non-crystalline (GeO₂)₀.₃₉₆(SnO₂)₀.₃₀₈(WO₃)₀.₁₉₈(Ga₂O₃)₀.₀₉₉ by ML-r2SCAN+rVV10 (remark: a learned potential made the glass) => E 66 GPa
non-crystalline Si₀.₅₇B₀.₂₈Ba₀.₁₅O₁.₁N₀.₄₀₇ by ML-r2SCAN+rVV10 (remark: a learned potential made the glass) => E 68 GPa
non-crystalline (SiO₂)₀.₅₈₇(B₂O₃)₀.₂₅(TiO₂)₀.₀₈₈(GeO₂)₀.₀₇₅ by ML-r2SCAN+rVV10 (remark: a learned potential made the glass) => E 43.6 GPa
non-crystalline Zr₄₉B₁₆N₃₅ (at.%) by ML-DFT (r2SCAN) (remark: a learned potential made the glass; the modulus is about 15% above a fully relaxed glass's) => E 185 GPa
non-crystalline (B₂O₃)₀.₃₃₃(WO₃)₀.₆₆₇ by ML-r2SCAN+rVV10 (remark: a learned potential made the glass) => E 35.4 GPa
amorphous Sb22Te31Sn47 by ML-r2SCAN+rVV10 (remark: a learned potential made the glass) => E 30.8 GPa
non-crystalline Si₀.₈₁Zr₀.₁₉O₀.₃₆₄N₁.₀₉₁ by ML-r2SCAN+rVV10 (remark: a learned potential made the glass) => E 188 GPa
a-Co₃₈Fe₂₀Nb₂₀B₂₂ (at.%) by ML-DFT (r2SCAN) (remark: a learned potential made the glass; the modulus is about 15% above a fully relaxed glass's) => E 183 GPa
amorphous Ga41In32As15Zn12 oxide by ML-r2SCAN+rVV10 (remark: a learned potential made the glass) => E 100 GPa
non-crystalline (ZrO₂)₀.₅(SiO₂)₀.₃₃(HfO₂)₀.₁₇ by ML-r2SCAN+rVV10 (remark: a learned potential made the glass) => E 109 GPa
amorphous Al68Zr20La12 oxide by ML-r2SCAN+rVV10 (remark: a learned potential made the glass) => E 132 GPa
non-crystalline (SnO₂)₀.₆₈(WO₃)₀.₁₈(SiO₂)₀.₁₄ by ML-r2SCAN+rVV10 (remark: a learned potential made the glass) => E 93 GPa